Surrogate-model predictions

Compound, Theory, Remark, Result
Pm-3n Nb3Au(111) on Fm-3m Th(111), ML-predicted r2SCAN+rVV10, -, interface separation energy 3.2 J m⁻²
bcc Li(100)/hexagonal Cd(0001) stack, ML-predicted r2SCAN+rVV10, -, interface separation energy 1.2 J m⁻²
tetragonal Ba₂SnO₄(001)/rock-salt NdN(100) stack, ML-predicted r2SCAN+rVV10, -, interface separation energy 0.7 J m⁻²
cubic NdSe(100)/cubic TiRu(100) stack, ML-predicted r2SCAN+rVV10, -, interface separation energy 2.8 J m⁻²
Zr(0001)/Al-terminated LiAlO₂(101) interface, ML-predicted r2SCAN+rVV10, this method failed a lab check: a work of adhesion's change between two substrates, work of interfacial separation per unit area 2.4 J m⁻²
tetragonal MnPd(101)/cubic Laves phase PrPt₂(110) stack, ML-predicted r2SCAN+rVV10, -, interface separation energy 3.4 J m⁻²
hexagonal Nb₃Te₄(10-10)/TiO₂(101) [I4₁/amd] stack, ML-predicted r2SCAN+rVV10, this method failed a lab check: work of separation, interface separation energy 1.2 J m⁻²
rutile IrO₂(100)/hexagonal Hf₅Si₃(10-10) stack, ML-predicted r2SCAN+rVV10, -, interface separation energy 6 J m⁻²
Fm-3m Co2MnSn(111) on P6/mmm HfB2(0001), ML-predicted r2SCAN+rVV10, -, interface separation energy 5 J m⁻²
hcp Os(10-10)/tetragonal TaO₂(110) stack, ML-predicted r2SCAN+rVV10, -, interface separation energy 2.5 J m⁻²
Pt₃Sn(111)/NiSi(011) interface, ML-predicted r2SCAN+rVV10, "this method has passed no lab check, and failed one on pairs that react", work of interfacial separation per unit area 3.2 J m⁻²
Y(0001)/LiGaO₂(100) interface, ML-predicted r2SCAN+rVV10, this method failed a lab check: a work of adhesion's change between two substrates, work of interfacial separation per unit area 2.7 J m⁻²
hexagonal Ti₂AlC(0001)/L12 ScRh₃(111) stack, ML-predicted r2SCAN+rVV10, -, interface separation energy 4.9 J m⁻²
cubic Co₂MnSi(110)/tetragonal NiF₂(110) stack, ML-predicted r2SCAN+rVV10, this method failed a lab check: work of separation, interface separation energy 0.8 J m⁻²
Fd-3m Ge(110) on Pm-3m TlBr(100), ML-predicted r2SCAN+rVV10, -, interface separation energy 0.3 J m⁻²
tetragonal HfO₂(001)/orthorhombic BeSiN₂(100) stack, ML-predicted r2SCAN+rVV10, -, interface separation energy 2.4 J m⁻²
Au(111)/PbWO₄(101) interface, ML-predicted r2SCAN+rVV10, this method failed a lab check: a work of adhesion's change between two substrates, work of interfacial separation per unit area 0.6 J m⁻²
B2 ErMg(111)/hexagonal WN(10-10) stack, ML-predicted r2SCAN+rVV10, -, interface separation energy 3.1 J m⁻²
bcc W(111)/tetragonal Ga₂Te₅(101) stack, ML-predicted r2SCAN+rVV10, this method failed a lab check: work of separation, interface separation energy 2.9 J m⁻²
SiC(110) [F-43m]/rhombohedral Sr₂NI(10-14) stack, ML-predicted r2SCAN+rVV10, -, interface separation energy 1.6 J m⁻²
orthorhombic CoAsS(010)/antifluorite Na₂O(110) stack, ML-predicted r2SCAN+rVV10, -, interface separation energy 0.7 J m⁻²
B2 YAg(110)/cubic HfW₂(100) stack, ML-predicted r2SCAN+rVV10, -, interface separation energy 3.4 J m⁻²
tetragonal MnIr(112)/hexagonal AlN(11-20) stack, ML-predicted r2SCAN+rVV10, this method failed a lab check: work of separation, interface separation energy 2.3 J m⁻²
hexagonal V₂AlC(0001)/hexagonal Nb₅N₆(0001) stack, ML-predicted r2SCAN+rVV10, -, interface separation energy 2.2 J m⁻²
P6/mmm ScB2(11-20) on Pm-3n V3Ge(100), ML-predicted r2SCAN+rVV10, -, interface separation energy 3.9 J m⁻²
orthorhombic GdAlO₃(100)/SiC(110) [F-43m] stack, ML-predicted r2SCAN+rVV10, -, interface separation energy 3.1 J m⁻²
L21 Co₂FeAl(111)/tetragonal YB₄(110) stack, ML-predicted r2SCAN+rVV10, -, interface separation energy 4.2 J m⁻²
1T-PtTe₂(0001)/fcc Co(111) stack, ML-predicted r2SCAN+rVV10, -, interface separation energy 1.8 J m⁻²
cubic Fe(110)/MoSi2-type TaNi₂(110) stack, ML-predicted r2SCAN+rVV10, -, interface separation energy 4.8 J m⁻²
rock-salt InTe(110)/orthorhombic FeP₂(101) stack, ML-predicted r2SCAN+rVV10, this method failed a lab check: work of separation, interface separation energy 1.2 J m⁻²
orthorhombic Rb₂Se₃(110)/rhombohedral Ba₂NF(0001) stack, ML-predicted r2SCAN+rVV10, -, interface separation energy 0.5 J m⁻²
orthorhombic MoO₃(100)/orthorhombic CaTiO₃(010) stack, ML-predicted r2SCAN+rVV10, -, interface separation energy 0.8 J m⁻²